Estimated by a model fitted to DFT

formula & space group & system & functional & binding energy (positive if they attract) (Ti_Zn(0) + v_Se(0) → Ti_Zn–v_Se(0)) [eV] \\
\hline
zinc-blende ZnSe & F-43m & Ti on Zn's site next to a vacancy of Se & ML-HSE06 hybrid DFT & 0.66 \\